Surrogate-model predictions

The Fe_Ga-Sr_Ga complex in beta-Ga2O3 [C2/m] was studied in ML-predicted HSE06 (remark: shallow levels aren't counted), where its +1/0 thermodynamic level (from VBM) equals 0.68 eV. Within estimated HSE06, a complex of the Sc-on-Hf substitution and a single Mn interstitial at nearest-neighbour separation in polar orthorhombic HfO2 (remark: shallow levels aren't counted) is found to have a location of ε(-3/-4) above the valence band edge of 5.85 eV. The Sc_Si-C_i pair in α-quartz SiO2 was studied in ML-predicted HSE06 (remark: shallow levels aren't counted), where its +1/0 ionization level above the VBM equals 3.46 eV. Interstitial Co adjacent to a vacancy on the B sublattice in cubic BN was studied in estimated HSE06 (remark: shallow levels aren't counted), where its -1/-2 ionization level above the VBM equals 3.43 eV. Within ML-predicted HSE06, the O monovacancy paired with the Sn_Zr substitutional defect at nearest-neighbour distance in monoclinic ZrO2 (remark: shallow levels aren't counted) is found to have a +2/0 thermodynamic level (from VBM) of 3.06 eV. Within ML-predicted HSE06, a magnesium atom occupying a carbon site next to an O_i interstitial in C [Fd-3m] (remark: shallow levels aren't counted) is found to have a 0/-1 charge-state transition energy above the VBM of 3.16 eV. Within estimated HSE06, one F atom in an interstitial position directly beside one Ag atom in place of a host Ga atom in wurtzite GaN (remark: shallow levels aren't counted) is found to have a ε(-1/-2) above the valence band maximum of 1.64 eV. Within estimated HSE06, a complex of substitutional H on the Ge site and the Na-on-Ge substitution at nearest-neighbour separation in germanium (remark: shallow levels aren't counted) is found to have an energy of the -1/-2 transition above the valence band top of 0.17 eV. The Se_C substitutional defect immediately neighbouring one As atom in place of a host Si atom in 4H-SiC was studied in ML-estimated HSE06 (remark: shallow levels aren't counted), where its transition level above valence band (+2/+1) equals 1.57 eV. The Al_Mg-Be_i pair in rock-salt MgO was studied in estimated HSE06 (remark: shallow levels aren't counted), where its location of ε(+1/0) above the valence band edge equals 6.53 eV. A vacancy left by a missing Se atom next to Be substituting for Zn in zinc-blende ZnSe was studied in ML-estimated HSE06 (remark: shallow levels aren't counted), where its +2/0 thermodynamic level (from VBM) equals 1.46 eV. Within ML-HSE06, the Cd_Si-Fe_Si pair in β-Si3N4 [P63/m] (remark: shallow levels aren't counted) is found to have a -1/-2 level, VBM-referenced of 1.65 eV.